Estimated by a model fitted to DFT

orthorhombic YGe(001) covered by cementite-type Cr3C(001); ML-estimated r²SCAN+rVV10; work of separation W_sep: 3.35 J/m^2
Pd(111) on Al2O3(0001) (corundum structure); ML-estimated r²SCAN+rVV10 (remark: this method failed a lab check: a work of adhesion's change between two substrates); work of separation W_sep: 1.33 J/m^2
orthorhombic BaCO3(100) covered by zircon-type HfSiO4(101); ML-estimated r²SCAN+rVV10; work of separation W_sep: 0.88 J/m^2
CsCl-type TbZn(110) covered by hexagonal Ti(10-10); ML-estimated r²SCAN+rVV10; work of separation W_sep: 3.11 J/m^2
rhombohedral Sb(01-15) covered by fluorite-type NiSi2(111); ML-estimated r²SCAN+rVV10; work of separation W_sep: 0.77 J/m^2
cubic HoTl(110) covered by cubic RuAl(100); ML-estimated r²SCAN+rVV10; work of separation W_sep: 4.07 J/m^2
Mg(0001) on Ta2C(01−12) (anti-CdI2 structure); ML-estimated r²SCAN+rVV10 (remark: this method has passed no lab check, and failed one on pairs that react); work of separation W_sep: 2.57 J/m^2
Immm Sr2PdO3(001) on F-43m GaAs(111)A; ML-estimated r²SCAN+rVV10; work of separation W_sep: 0.98 J/m^2